Within ML-DFT-r2SCAN, InNiRh2 (No. 123) is found to have a C44 of 112.1 GPa.
Within ML-r2SCAN with spin–orbit coupling, Bi2Se4Sn3Te2 (No. 166) is found to have an Eg (r2SCAN+SOC) of 0.00 eV.